Estimates only: a machine-learned model predicted what each named method would give, and no value below is a calculation or measurement. Some random noise has been added.

The short answer is that the ML-predicted r2SCAN segregation energy (energy change on moving the dopant from inside the semiconductor to its most stable interface site) for the Fe interstitial at the interface that Si(110) forms with Hf5Ge3 (Mn5Si3 type) (remark: an idealized interface) is -3.13 eV.
The ML-predicted r2SCAN result for the best-site segregation energy (interface minus semiconductor interior) of an interface between Mo3Si and Si(111) containing a single Ga atom replacing Si (remark: an idealized interface) is -0.4 eV.
Result for In at a site normally held by Si at the plane of contact between TaV2 and Si(110) (remark: an idealized interface), ML-predicted r2SCAN level, segregation energy (best interface site versus semiconductor bulk, negative values favour pile-up): -1.36 eV.
Method: ML-predicted r2SCAN; property: segregation energy; structure: the amorphous Sc0.9Al0.1O1.5/Si(001) heterointerface hosting an interstitial C atom (remark: an idealized interface; a learned potential made the glass); value: about -1.3 eV.
Going by ML-predicted r2SCAN, the dopant segregation energy (positive if the dopant prefers the semiconductor interior to every interface site) for an extra Na atom between lattice sites at the boundary between SiGe(001) and a film of Hf5Ga3 (remark: an idealized interface) should be -1.3 eV.
We report the ML-predicted r2SCAN interface segregation energy (referenced to the dopant inside the semiconductor, negative if the best interface site attracts it) for Se substituting for Ge where ErSi meets Ge(001) (remark: an idealized interface) as -2.9 eV.
When Te on a host lattice site at the interface between amorphous Zn0.7Zr0.3O1.3 and Si(001) (remark: an idealized interface; a learned potential made the glass) is treated with ML-predicted r2SCAN, the bulk-to-interface segregation energy is -0.8 eV.
The entry for Sc at an interstitial site at the interface of EuSi2 (ThSi2 type) on Ge(110) (remark: an idealized interface) records the ML-predicted r2SCAN interface segregation energy as -2.73 eV.
The value we adopt for the ML-predicted r2SCAN best-site segregation energy (interface minus semiconductor interior) of the Ru_i defect sitting between the Al film and the Ge(111) surface (remark: an idealized interface) is -3.5 eV.
Within the ML-predicted r2SCAN approximation, the interface segregation energy for Sn on the Si sublattice located at the Si(111)/Pd boundary (remark: an idealized interface) takes the value about -0.6 eV.
Within ML-predicted r2SCAN, the segregation energy (minimum dopant energy over interface sites minus its energy within the semiconductor) for an extra Ru atom between lattice sites located at the Ge(111)/TiSi boundary (remark: an idealized interface) comes to -2.6 eV.
Our ML-predicted r2SCAN estimate of the solute segregation energy (energy with the dopant at its preferred interface site less that with it in the semiconductor) for an interstitial Nb atom at the interface that Si(111) forms with Yb3Ge5 (AlB2 type with ordered vacancies) (remark: an idealized interface) is -0.7 eV.
Evaluating the segregation energy per atom (most stable interface position minus a position inside the semiconductor) for the Ag_i defect at the WNi4/Si(111) interface (remark: an idealized interface) with ML-predicted r2SCAN gives -2.1 eV.
Modelling an interface between amorphous Al2Mg2O5 and Si(001) containing N substituting for Si (remark: an idealized interface; a learned potential made the glass) with ML-predicted r2SCAN, one finds that the segregation energy per dopant atom is -1.4 eV.
Our ML-predicted r2SCAN estimate of the segregation energy per dopant atom for Ag at an interstitial site where NbPt2 meets Si(111) (remark: an idealized interface) is about -2.23 eV.
If ML-predicted r2SCAN is used for Ag at an interstitial site at the interface of Si(001) with an overlayer of amorphous Al2O3 (remark: an idealized interface; a learned potential made the glass), the resulting interfacial segregation energy (energy at the preferred interface site, taking the semiconductor interior as zero) is -1.3 eV.
We report the ML-predicted r2SCAN interfacial segregation energy for HfGe on SiGe(001) with substitutional Sb at the interface (remark: an idealized interface) as about -0.93 eV.
